These calculated values have been blurred a little, so none is exact

Formula & Symmetry & Case & Method & Remark & Result \\
\hline
h-BN & P63/mmc & complex of a C atom occupying a N site and Si substituting for B & approximate HSE06 & - & association energy for C_N(-1) + Si_B(+1) → C_N–Si_B(0) 0.96 eV \\
monoclinic HfO2 & - & Sc_Hf substitutional defect adjacent to the In-on-Hf substitution & approximate HSE06 & - & binding energy, neutral complex from neutral partners 0.3 eV \\
HfZrO4 & Pc & C in place of one O atom paired with Sc in place of one Hf atom, an ordered alloy & approximate HSE06 & the host may rearrange around C_O–Sc_Hf(+5); C_O–Sc_Hf(+5) may not be converged; the host may rearrange around C_O(+6); C_O(+6) may not be converged & complex binding energy for total charge +5 0.82 eV \\
silicon & - & Au_Si-B_Si pair & approximate HSE06 & - & stabilization energy of the pair in Au_Si(-1) + B_Si(-1) → Au_Si–B_Si(-2) -0.56 eV \\
θ-Al2O3 & - & single H interstitial adjacent to Ga at a site normally held by Al & approximate HSE06 & - & charge-conserving binding energy for Ga_Al(0) + H_i(+1) → Ga_Al–H_i(+1) 0.36 eV \\
C & Fd-3m & As at a site normally held by C and one Mg atom in place of a host C atom side by side & approximate HSE06 & - & binding energy (positive if they attract) (Fermi level at mid-gap) 2.47 eV \\
4H-SiC & P63mc & oxygen interstitial beside gallium on the silicon site & approximate HSE06 & - & E_B (neutral) 1.3 eV \\